# Output of a DFT surrogate for materials that may not exist (not calculations)

When orthorhombic RhRuZn₆ (Cmmm) is calculated with ML-DFT (r2SCAN), the absorptance averaged over the solar spectrum in the opaque limit is 43.0 %.
We ran ML-DFT (r2SCAN) on orthorhombic LuSi₂Y (Pnma) and found that its absorptance averaged over the solar spectrum in the opaque limit is 51.0 %.
We ran ML-DFT (r2SCAN) on Ni2IrZn8 (R3) and found that its absorptance averaged over the solar spectrum in the opaque limit is 37.3 %.
We ran ML-DFT (r2SCAN) on monoclinic Ga₃IrMg₃ (C2/m) and found that its absorptance averaged over the solar spectrum in the opaque limit is 33.6 %.
When tetragonal Au₂BaCaIn (I4̄m2) is calculated with ML-DFT (r2SCAN), the absorptance averaged over the solar spectrum in the opaque limit is 39.4 %.
When monoclinic Cu₅MgPd₁₆Rh₂Sn₃ (C2/m) is calculated with ML-DFT (r2SCAN), the absorptance averaged over the solar spectrum in the opaque limit is 33.6 %.
When hexagonal CaGa₃Sn₂ (P6̄2m) is calculated with ML-DFT (r2SCAN), the absorptance averaged over the solar spectrum in the opaque limit is 28.7 %.
When rhombohedral Co₃Pd₃Se₈ (R3̄m) is calculated with ML-DFT (r2SCAN), the absorptance averaged over the solar spectrum in the opaque limit is 47.4 %.